# Neural-network predictions (not calculations)

formula  space group  functional  (ρλ)_max (worst transport axis) [×10⁻¹⁶ Ω m²]
Ca3Pd4P4  Pm  ML-r2SCAN  32.7
Cu2 Mn1 Sc2  Immm  ML-r2SCAN  26.4
Cd2 Cu3 Pt5 Y3 Zn6  Cmcm  ML-r2SCAN  22.9
double perovskite Sr2YIrO6  P2_1/c  ML-r2SCAN  51
Ge4 Ni5 Y2  Fmmm  ML-r2SCAN  19.1
Ba3 Ga1 Sr1  P4_2/mnm  ML-r2SCAN  109
B12 Sr1 Y1  P4/mmm  ML-r2SCAN  39.9
B6 V2 Zr1  P6/mmm  ML-r2SCAN  13.1
CaIn8Ga4  I4/mmm  ML-r2SCAN  13.7
ZrRh5  P-62m  ML-r2SCAN  10.8
Au3 Ge4 Ir1 Sr2  P-4m2  ML-r2SCAN  45.8
Be1 Bi2 Hf6  P-62m  ML-r2SCAN  78
Cr7 Fe1 Ga1 Ta7 W28  P2/m  ML-r2SCAN  23.9
BaLa2Ru  R-3m  ML-r2SCAN  53
Ag2 Al1 Sn4  R-3m  ML-r2SCAN  16.2
Au4 Ca2 In3  Cmce  ML-r2SCAN  21.0